Estimates for ideal, clean interfaces

| crystal | method | remark | work per unit area to separate the interface into two free surfaces [J m-2] |
|---|---|---|---|
| Y2Si2O7(010) (C2/m) covered by NbPd3(101) (I4/mmm) | ML-r²SCAN+rVV10 | this method failed a lab check: work of separation | 2.2 |